crystal  space group  method  result
Ca₆Nb₅O₁₈  R3̄m  ML-r2SCAN  tensile modulus 214 GPa
C₁₃H₁₂P₂O₄S₂  P1̄  ML-r²SCAN+rVV10 shifted to the HSE06 gap  n at 589 nm 1.91
Mg₃In₃GaNi₃Pt₁₁  C2/m  ML-r2SCAN  interband contribution to ε2 at 2 eV 19.6
Zr₆GaTe₂  P6̄2m  ML-r2SCAN  minimum plasma frequency 1.79 eV